| compound | symmetry | method | imaginary part of the interband dielectric function at 2 eV |
|---|---|---|---|
| orthorhombic barium palladium phosphide (BaPd₅P₂) | Immm | ML-DFT-r2SCAN | 12 |
| monoclinic Hf-Co-Ga compound Hf₂CoGa | P2₁/m | ML-DFT-r2SCAN | 20 |
| hexagonal Cu₇SiBiRu₉ | P6mm | ML-DFT-r2SCAN | 27 |
| hexagonal silver antimonide (Ag₃Sb) | P-6m2 | ML-DFT-r2SCAN | 18 |
| ZrCoSi2 | Immm | ML-DFT-r2SCAN | 18 |
| monoclinic strontium platinum antimonide (Sr₂Pt₂Sb) | C2/c | ML-r2SCAN+rVV10 | 14 |
| La4MnSn | C2/c | ML-DFT-r2SCAN | 19 |
| tetragonal Mg-Au-Ru compound MgAu₄Ru₃ | P4/mmm | ML-DFT-r2SCAN | 28 |
| cubic Al-Zn-Ag-Mo compound AlZn₈AgMo₂ | F-43m | ML-DFT-r2SCAN | 25 |
| cubic Y₆Co₃P₁₂Ir₁₁Os | Fm-3m | ML-DFT-r2SCAN | 16 |
| tetragonal aluminum gold germanide (AlAu₆Ge₂) | P4/mmm | ML-DFT-r2SCAN | 19 |
| hexagonal Hf₃TiGa₆Ge₂Pt₄ | P6₃mc | ML-DFT-r2SCAN | 23 |
| monoclinic Ba-In compound Ba₃In₂ | C2/c | ML-DFT-r2SCAN | 12 |
| tetragonal Ca-La-Ga-Cu compound Ca₃La₄Ga₁₈Cu₄ | P-4m2 | ML-DFT-r2SCAN | 28 |
| TaNbTi2 | F-43m | ML-DFT-r2SCAN | 14 |
| tetragonal Cu-Zn compound Cu₁₅Zn | P4/mmm | ML-DFT-r2SCAN | 5.9 |
| PdPt3In2 | P4/mmm | ML-DFT-r2SCAN | 17 |
| orthorhombic strontium silicide (Sr₃Si₄) | Immm | ML-DFT-r2SCAN | 4.8 |
| tetragonal Pd-Sn compound Pd₂Sn₅ | I-42m | ML-DFT-r2SCAN | 29 |
| tetragonal La-Zr-Rh compound LaZr₂Rh₂ | P4/mbm | ML-DFT-r2SCAN | 21 |
| orthorhombic MgCo₆IrPdPt₆ | Cmmm | ML-DFT-r2SCAN | 27 |
| trigonal AgTaGeS₄ | P3m1 | ML-r2SCAN+rVV10 | 6.2 |
| LaYMg2Ta2Bi2 | Amm2 | ML-DFT-r2SCAN | 19 |
| Ta4PdB3 | P63/mmc | ML-DFT-r2SCAN | 21 |
| Ca2Ag2Sn | Immm | ML-DFT-r2SCAN | 19 |
| Zr2TaFe3 | Immm | ML-DFT-r2SCAN | 26 |
| Ta9Ti13Ga2Ru8W6 | P1 | ML-DFT-r2SCAN | 30 |
| tetragonal CaTi₂Ge₆Pd₂ | I-42m | ML-DFT-r2SCAN | 23 |
| cubic europium carbide (EuC₁₀) | Im-3 | ML-DFT-r2SCAN | 10 |
| tetragonal barium rhodium silicide (BaRhSi₃) | I4mm | ML-DFT-r2SCAN | 12 |
| orthorhombic Sc-Rh-Zn compound Sc₂RhZn₂ | Ibam | ML-DFT-r2SCAN | 17 |
| tetragonal Sc-Ir-Pd compound ScIr₂Pd | P4/mmm | ML-DFT-r2SCAN | 23 |